# Estimates from a network trained on simulations for known or invented materials (not first-principles results)

[ML-r2SCAN] antiferroelectric potassium cyanide (010) surface, from the bulk band edges: ionization energy = 6.6 eV